A fitted model's guesses for real and hypothetical materials (not first-principles results).

ML-r2SCAN run on Hg2CoTh2S6 in Pc finished: vibrational free energy (600 K) = -186 meV/atom
ML-r2SCAN run on Tm6WO12 in R-3 finished: vibrational free energy (600 K) = -65 meV/atom